According to ML-DFT (r2SCAN), a neutral vacancy on the Mg sublattice (V_Mg) in AsMg2N3 [Cmc21] (Mg-rich conditions) has an E_form of 6.7 eV.

According to ML-DFT (r2SCAN), Ba7Bi2Ge2Sr [Cm] has a Drude plasma frequency of 0.5 eV.

According to ML-DFT (r2SCAN), silicon dissolved at low concentration in Ir [Fm-3m] has an enthalpy of solution from the pure element of -0.4 eV.

According to ML-r2SCAN+U and HSE06, F5Fr2MoO [I4mm] has an εs of 7.